Predictions of a model fitted to DFT for real and hypothetical materials

At the ML-r2SCAN level, amorphous Si0.58Al0.37Sc0.05O1.21N0.38 (remark: a learned potential made the glass) shows a ΔE_form of -2.51 eV atom⁻¹.
At the ML-r2SCAN+D3 level, amorphous Ge3As6Te67Se24 (at.%) (remark: a learned potential made the glass) shows a ΔE_form of 0.08 eV atom⁻¹.
At the ML-r2SCAN level, amorphous Si83Ta14Sr3 oxynitride with 22% N (remark: a learned potential made the glass) shows a ΔE_form of -2.43 eV atom⁻¹.
According to ML-r2SCAN, amorphous Si58La38Sc4 oxide (remark: a learned potential made the glass) has a ΔE_form of -3.29 eV atom⁻¹.
At the ML-r2SCAN level, amorphous Si0.86Mg0.14O0.99N0.58 (remark: a learned potential made the glass) shows a ΔE_form of -2.13 eV atom⁻¹.
According to ML-r2SCAN, amorphous SiO2–Ta2O5–Al2O3 (90.1 mol% SiO2, 6 mol% Ta2O5, 3.8 mol% Al2O3) (remark: a learned potential made the glass) has a ΔE_form of -2.93 eV atom⁻¹.
According to ML-r2SCAN+D3, amorphous Ge13As47Te40 (at.%) (remark: a learned potential made the glass) has a ΔE_form of 0.11 eV atom⁻¹.
According to ML-r2SCAN, amorphous Si58Al42 oxynitride with 11% N (remark: a learned potential made the glass) has a ΔE_form of -2.74 eV atom⁻¹.
According to ML-r2SCAN, amorphous Al2O3–Ta2O5–SiO2 (35 mol% Al2O3, 31.7 mol% Ta2O5, 33.3 mol% SiO2) (remark: a learned potential made the glass) has a ΔE_form of -3.00 eV atom⁻¹.
According to ML-r2SCAN, amorphous Si68Sc32 oxynitride with 36% N (remark: a learned potential made the glass) has a ΔE_form of -2.41 eV atom⁻¹.
At the ML-r2SCAN level, amorphous Sb61Y39 oxynitride with 22% N (remark: a learned potential made the glass) shows a ΔE_form of -2.05 eV atom⁻¹.
According to ML-r2SCAN+D3, amorphous Ga26Ge7Te58S9 (at.%) (remark: a learned potential made the glass) has a ΔE_form of -0.21 eV atom⁻¹.